Neural-network predictions for real and hypothetical materials (not first-principles results).

Pb(111) on C(0001) (graphite structure) was studied in ML-r2SCAN+rVV10 (remark: this method failed a lab check), where its interfacial cleavage energy equals 0.4 J/m².

Within ML-r2SCAN+rVV10, hafnium (0001) in contact with ZrO2-terminated barium zirconate (001) (remark: this method failed a lab check) is found to have an interfacial cleavage energy of 1.9 J/m².

copper (111) in contact with molybdenum monocarbide (10−11) was studied in ML-r2SCAN+rVV10 (remark: this method failed a lab check), where its interfacial cleavage energy equals 3.2 J/m².

palladium (111) in contact with divanadium carbide (111) was studied in ML-r2SCAN+rVV10 (remark: this method failed a lab check), where its interfacial cleavage energy equals 4.1 J/m².

Within ML-r2SCAN+rVV10, CuAu(101) on AlF3(11−20) (rhombohedral trifluoride structure) (remark: this method failed a lab check) is found to have an interfacial cleavage energy of 0.3 J/m².

Within ML-r2SCAN+rVV10, niobium (110) in contact with lead tungstate (001) (remark: this method failed a lab check) is found to have an interfacial cleavage energy of 1.9 J/m².

Cr(110) on B-ended Ta2B(001) (CuAl2 structure) was studied in ML-r2SCAN+rVV10 (remark: this method failed a lab check), where its interfacial cleavage energy equals 4.8 J/m².

beryllium (0001) in contact with tungsten disilicide (110) was studied in ML-r2SCAN+rVV10 (remark: this method failed a lab check), where its interfacial cleavage energy equals 3.3 J/m².

niobium (110) in contact with B-terminated hafnium diboride (0001) was studied in ML-r2SCAN+rVV10 (remark: this method failed a lab check), where its interfacial cleavage energy equals 6.4 J/m².

Within ML-r2SCAN+rVV10, platinum (001) in contact with magnesium oxide (001) (remark: this method failed a lab check) is found to have an interfacial cleavage energy of 1.1 J/m².

Within ML-r2SCAN+rVV10, ruthenium aluminide (110) in contact with aluminum nitride (11−20) (remark: this method failed a lab check) is found to have an interfacial cleavage energy of 2.3 J/m².

lanthanum (111) in contact with tin dioxide (110) was studied in ML-r2SCAN+rVV10 (remark: this method failed a lab check), where its interfacial cleavage energy equals 3.6 J/m².